Estimated by a model fitted to DFT

Os(0001) on Ta2Si(112) (CuAl2 structure) by ML-r²SCAN+rVV10 (remark: this method has passed no lab check, and failed one on pairs that react) => work of separation 5.13 J m⁻²
PdCoO$_2$(01-15) on top of WS$_2$(0001) by ML-r²SCAN+rVV10 (remark: this method failed a lab check: work of separation) => work of separation 1.03 J m⁻²
Tm(0001) on top of KNdTe$_2$(0001) by ML-r²SCAN+rVV10 (remark: this method failed a lab check: work of separation) => work of separation 0.38 J m⁻²
Y$_5$Ge$_3$(0001) on top of TiGe$_2$(001) by ML-r²SCAN+rVV10 => work of separation 2.47 J m⁻²
P-6m2 NbN(10-11) on Pm-3m FeCo(110) by ML-r²SCAN+rVV10 => work of separation 3.99 J m⁻²
Ni$_3$Sn$_4$(001) on top of TlSbTe$_2$(01-12) by ML-r²SCAN+rVV10 (remark: this method failed a lab check: work of separation) => work of separation 0.94 J m⁻²
Ag(111)/LaPO$_4$(010) stack by ML-r²SCAN+rVV10 (remark: this method failed a lab check: a work of adhesion's change between two substrates) => work of separation 0.51 J m⁻²
Ti$_3$InN(111) on top of Ca(111) by ML-r²SCAN+rVV10 => work of separation 2.03 J m⁻²
Co(0001)/SrHfO$_3$(001) stack by ML-r²SCAN+rVV10 (remark: this method failed a lab check: a work of adhesion's change between two substrates) => work of separation 1.55 J m⁻²
TiRu(100) on top of RuAs$_2$(010) by ML-r²SCAN+rVV10 (remark: this method failed a lab check: work of separation) => work of separation 3.36 J m⁻²
Co$_2$AlSi$_2$(0001) on top of NbIr(110) by ML-r²SCAN+rVV10 => work of separation 4.24 J m⁻²
LaZn$_5$(10-10) on top of HoS(100) by ML-r²SCAN+rVV10 => work of separation 1.48 J m⁻²
Pm-3m TiIr3(100) on R-3m PdCoO2(0001) by ML-r²SCAN+rVV10 => work of separation 5.64 J m⁻²
Co$_2$FeAl(100) on top of LuPd(110) by ML-r²SCAN+rVV10 => work of separation 3.28 J m⁻²
Pm-3m ScAl3(100) on I4mm BaSrTi2O6(110) [perovskite (100)] by ML-r²SCAN+rVV10 (remark: this method failed a lab check: work of separation) => work of separation 2.34 J m⁻²
HoRh(110) on top of RuO$_2$(110) by ML-r²SCAN+rVV10 => work of separation 3.89 J m⁻²
Fe(110)/N-terminated Ta$_2$N(0001) stack by ML-r²SCAN+rVV10 (remark: this method has passed no lab check, and failed one on pairs that react) => work of separation 3.34 J m⁻²
Ta(110) on top of K$_3$P(0001) by ML-r²SCAN+rVV10 (remark: this method failed a lab check: work of separation) => work of separation 0.55 J m⁻²
bcc W(100) on top of Na$_3$OCl(100) by ML-r²SCAN+rVV10 (remark: this method failed a lab check: work of separation) => work of separation 2.38 J m⁻²
Pm-3m Ni3Si(111) on P-3m1 ZrSe2(0001) by ML-r²SCAN+rVV10 (remark: this method failed a lab check: work of separation) => work of separation 1.05 J m⁻²
Pm-3m PdCu3(110) on C2/c Ta6S(100) by ML-r²SCAN+rVV10 => work of separation 3.67 J m⁻²
FeAl$_3$Si$_2$(001) on top of MoC(10-10) by ML-r²SCAN+rVV10 => work of separation 3.41 J m⁻²
CoGe$_2$(110) on top of CuGaSe$_2$(101) by ML-r²SCAN+rVV10 (remark: this method failed a lab check: work of separation) => work of separation 1.4 J m⁻²
Th(100) on top of LaRh$_2$(110) by ML-r²SCAN+rVV10 => work of separation 3.66 J m⁻²